Machine-learning estimates, not calculations

We ran surrogate HSE06 on the (Al_Ga + Cuᵢ) complex in beta-gallium sesquioxide and found that its binding energy (positive if they attract) (Al_Ga(0) + Cu_i(-1) → Al_Ga–Cu_i(-1)) is 0.12 eV.

We ran ML-predicted r2SCAN on Luᵢ diffusion in bulk 2H-tungsten(IV) selenide (space group P6₃/mmc) (+1 charge state) and found that its migration barrier is 1.79 eV.

When the (C_O + Sn_Al) complex in theta-aluminum(III) oxide (space group C2/m) is calculated with surrogate HSE06 (remark: shallow levels aren't counted), the transition level above valence band (+4/+3) is 0.93 eV.

We ran ML-r2SCAN on Br migration by the interstitial mechanism in ZnSe (space group F-43m) (zinc-blende, charge +1) and found that its migration barrier is 0.65 eV.

When the (Lu_Ge + Coᵢ) complex in germanium is calculated with estimated HSE06, the binding energy (positive if they attract) (Lu_Ge(-1) + Co_i(+1) → Lu_Ge–Co_i(0)) is 0.58 eV.

We ran ML-estimated HSE06 on the (La_Si + Nb_Si) complex in sinoite (disilicon dinitride oxide) (remark: shallow levels aren't counted) and found that its transition level above valence band (-1/-2) is 4.97 eV.

When the (Ca_Ge + Cd_Ge) complex in alpha-quartz germanium(IV) oxide is calculated with ML-predicted HSE06, the binding energy (positive if they attract) (Fermi level at the conduction band's bottom) is -2.16 eV.

We ran ML-HSE06 on Ag on Si's site next to C on N's site in β-Si3N4 (space group P63/m) and found that its binding energy (positive if they attract) (Fermi level at the conduction band's bottom) is -1.83 eV.

We ran ML-HSE06 on Pt on Si's site next to Ti on Si's site in 4H-SiC (space group P63mc) (remark: shallow levels aren't counted) and found that its transition level above valence band (0/-1) is 1.4 eV.

We ran surrogate HSE06 on the (C_Zr + Si_Zr) complex in ordered Hf₀.₅Zr₀.₅O₂ (space group Pc) (chemically ordered alloy) and found that its binding energy (positive if they attract) (C_Zr(-2) + Si_Zr(0) → C_Zr–Si_Zr(-2)) is 1.01 eV.

We ran ML-estimated HSE06 on the (P_O + Fᵢ) complex in tetragonal rutile tin(IV) oxide and found that its binding energy (positive if they attract) (between neutral defects) is 2.11 eV.

When the (Hf_Sc + Vac_Sc) complex in cubic scandium sesquioxide (space group Ia3̄) is calculated with estimated HSE06, the binding energy (positive if they attract) (Hf_Sc(+1) + v_Sc(-3) → Hf_Sc–v_Sc(-2)) is 0.98 eV.

When Ag migration by the vacancy mechanism in BAs (space group F-43m) (zinc-blende, on B's site, paired with a vacancy of B, charge +1) is calculated with estimated r2SCAN, the migration barrier is 3.3 eV.

When S on O's site next to a vacancy of O in HfSiO4 (space group I41/amd) is calculated with ML-HSE06 (remark: shallow levels aren't counted), the transition level above valence band (-2/-3) is 6.73 eV.

When the (Ga_Zr + S_O) complex in monoclinic zirconium(IV) oxide is calculated with ML-estimated HSE06 (remark: shallow levels aren't counted), the transition level above valence band (+1/-1) is 2.23 eV.

When the (Mnᵢ + Mnᵢ) complex in elemental silicon is calculated with ML-HSE06, the binding energy (positive if they attract) (Mn_i(+1) + Mn_i(+1) → Mn_i–Mn_i(+2)) is 0.77 eV.